Surrogate-model predictions

crystal & functional & remark & work of separation [J/m²] \\
\hline
Co$_2$FeAl (111) [Fm$\bar{3}$m] with a molybdenum (110) [Im$\bar{3}$m] overlayer & ML-r2SCAN+rVV10 & - & 5.04 \\
Pm-3m ZrRh3(100) on P6/mmm VB2(10-11) & ML-r2SCAN+rVV10 & - & 4.35 \\
zinc antimonate (100) [P4$_2$/mnm] with a tungsten (100) [Im$\bar{3}$m] overlayer & ML-r2SCAN+rVV10 & this method failed a lab check: work of separation & 4.08 \\
cadmium telluride (100) [F$\bar{4}$3m] with a scandium diboride (0001) [P6/mmm] overlayer & ML-r2SCAN+rVV10 & this method failed a lab check: work of separation & 1.99 \\